Task: estimate the ML-r2SCAN+rVV10 with HSE06 band edges result for cubic chromium nitride (100) covered by cubic CoGa(110) (remark: this method failed a lab check).
Answer: n-type Schottky barrier 0.48 eV

Q: What does ML-r2SCAN+rVV10 with HSE06 band edges give for tetragonal germanium dioxide (100) covered by cubic tantalum nitride (100) (remark: this method failed a lab check)?
A: The n-type Schottky barrier is -0.08 eV.

Q: What does ML-r2SCAN+rVV10 with HSE06 band edges give for tetragonal barium orthostannate (001) covered by hexagonal ruthenium(10-10) (remark: this method failed a lab check)?
A: The n-type Schottky barrier is 0.92 eV.

Task: estimate the ML-r2SCAN+rVV10 with HSE06 band edges result for cubic indium antimonide (110) covered by cubic TmIn$_3$(110) (remark: this method failed a lab check; 4f levels left out).
Answer: n-type Schottky barrier -0.18 eV

Task: estimate the ML-r2SCAN+rVV10 with HSE06 band edges result for rhombohedral barium hexafluorosilicate (10-10) covered by cubic palladium diantimonide (100) (remark: this method failed a lab check).
Answer: n-type Schottky barrier 4.47 eV

Q: What does ML-r2SCAN+rVV10 with HSE06 band edges give for cadmium germanium phosphide (100) (I-42d) covered by orthorhombic cobalt digermanide (110) (remark: this method failed a lab check)?
A: The n-type Schottky barrier is 1.00 eV.

Task: estimate the ML-r2SCAN+rVV10 with HSE06 band edges result for cubic gallium antimonide (110) covered by tetragonal TaMoN(001) (remark: this method failed a lab check).
Answer: n-type Schottky barrier 0.75 eV

Task: estimate the ML-r2SCAN+rVV10 with HSE06 band edges result for rhombohedral thallium bismuth telluride (10-14) covered by cubic chromium(100) (remark: this method failed a lab check).
Answer: n-type Schottky barrier -0.39 eV

Task: estimate the ML-r2SCAN+rVV10 with HSE06 band edges result for tetragonal AlInP$_2$(100) [zincblende (110)] covered by tetragonal diplatinum silicide (112) (remark: this method failed a lab check).
Answer: n-type Schottky barrier 0.99 eV

Q: What does ML-r2SCAN+rVV10 with HSE06 band edges give for cubic barium stannate (100) covered by cubic cobalt(110) (remark: this method failed a lab check)?
A: The n-type Schottky barrier is -0.25 eV.

Q: What does ML-r2SCAN+rVV10 with HSE06 band edges give for cubic zinc telluride (100) covered by hexagonal pentatitanium trisilicide (10-10), lattice match 2 (remark: this method failed a lab check)?
A: The n-type Schottky barrier is 1.14 eV.

Task: estimate the ML-r2SCAN+rVV10 with HSE06 band edges result for hexagonal lithium nitride (11-20) covered by cubic ZrRu(111) (remark: this method failed a lab check).
Answer: n-type Schottky barrier 0.34 eV

Q: What does ML-r2SCAN+rVV10 with HSE06 band edges give for tetragonal NiSi$_3$P$_4$(102) covered by cubic FeNi$_3$(110) (remark: this method failed a lab check)?
A: The n-type Schottky barrier is 0.51 eV.

Task: estimate the ML-r2SCAN+rVV10 with HSE06 band edges result for tetragonal zinc fluoride (100) covered by cubic ZrMo$_2$(110) (remark: this method failed a lab check).
Answer: n-type Schottky barrier 0.96 eV

Q: What does ML-r2SCAN+rVV10 with HSE06 band edges give for orthorhombic dicalcium stannide (001) covered by cubic gold(111) (remark: this method failed a lab check)?
A: The n-type Schottky barrier is 0.53 eV.

Task: estimate the ML-r2SCAN+rVV10 with HSE06 band edges result for tetragonal lanthanum copper oxysulfide (001) covered by orthorhombic platinum silicide (100) (remark: this method failed a lab check).
Answer: n-type Schottky barrier 2.09 eV

Task: estimate the ML-r2SCAN+rVV10 with HSE06 band edges result for cubic boron nitride (110) covered by orthorhombic dinickel silicide (100) (remark: this method failed a lab check).
Answer: n-type Schottky barrier 2.97 eV

Task: estimate the ML-r2SCAN+rVV10 with HSE06 band edges result for cubic scandium nitride (100) covered by titanium disilicide (010) (Cmcm) (remark: this method failed a lab check).
Answer: n-type Schottky barrier -0.03 eV

Task: estimate the ML-r2SCAN+rVV10 with HSE06 band edges result for monoclinic Ag$_2$SiS$_3$(001) covered by tetragonal CuAu(001) (remark: this method failed a lab check).
Answer: n-type Schottky barrier 0.83 eV

Task: estimate the ML-r2SCAN+rVV10 with HSE06 band edges result for Pnma PtSi(100) on P63/mmc YCuO2(10-10) (remark: this method failed a lab check).
Answer: n-type Schottky barrier 1.81 eV

Task: estimate the ML-r2SCAN+rVV10 with HSE06 band edges result for tetragonal PZT 50/50 (110) [perovskite (100)] covered by cubic aluminum(111) (remark: this method failed a lab check).
Answer: n-type Schottky barrier 0.48 eV

Task: estimate the ML-r2SCAN+rVV10 with HSE06 band edges result for cubic scandium fluoride (100) covered by cubic palladium(100) (remark: this method failed a lab check).
Answer: n-type Schottky barrier 2.40 eV

Q: What does ML-r2SCAN+rVV10 with HSE06 band edges give for cubic calcium telluride (100) covered by cubic niobium(111) (remark: this method failed a lab check)?
A: The n-type Schottky barrier is 0.32 eV.

Task: estimate the ML-r2SCAN+rVV10 with HSE06 band edges result for cubic Sr$_3$BiN(100) covered by hexagonal CoSn(0001), lattice match 2 (remark: this method failed a lab check).
Answer: n-type Schottky barrier 0.59 eV

Task: estimate the ML-r2SCAN+rVV10 with HSE06 band edges result for orthorhombic InGaN$_2$(100) [wurtzite (11-20)] covered by hexagonal Zr$_2$InN(0001) (remark: this method failed a lab check).
Answer: n-type Schottky barrier -0.24 eV

Q: What does ML-r2SCAN+rVV10 with HSE06 band edges give for P63/mmc Ti(10-10) on P63mc CdSe(10-10) (remark: this method failed a lab check)?
A: The n-type Schottky barrier is -0.14 eV.

Q: What does ML-r2SCAN+rVV10 with HSE06 band edges give for monoclinic scandium tantalate (110) covered by cubic TaIr$_3$(111), lattice match 3 (remark: this method failed a lab check)?
A: The n-type Schottky barrier is 2.07 eV.

Task: estimate the ML-r2SCAN+rVV10 with HSE06 band edges result for trigonal lanthanum oxyselenide (01-11) covered by hexagonal cobalt(10-11) (remark: this method failed a lab check).
Answer: n-type Schottky barrier 1.17 eV

Q: What does ML-r2SCAN+rVV10 with HSE06 band edges give for P4/mmm MnPt(101) on I-42m Cu2ZnGeSe4(001) (remark: this method failed a lab check)?
A: The n-type Schottky barrier is 0.19 eV.

Task: estimate the ML-r2SCAN+rVV10 with HSE06 band edges result for cubic potassium selenide (110) covered by monoclinic tantalum ditelluride (20-1), lattice match 2 (remark: this method failed a lab check).
Answer: n-type Schottky barrier 2.19 eV

Task: estimate the ML-r2SCAN+rVV10 with HSE06 band edges result for orthorhombic Si$_2$CN$_4$(100) covered by orthorhombic Ti$_9$Se$_2$(010) (remark: this method failed a lab check).
Answer: n-type Schottky barrier 2.73 eV

Q: What does ML-r2SCAN+rVV10 with HSE06 band edges give for tetragonal InGaSb$_2$(100) [zincblende (110)] covered by cubic gold(111) (remark: this method failed a lab check)?
A: The n-type Schottky barrier is -0.01 eV.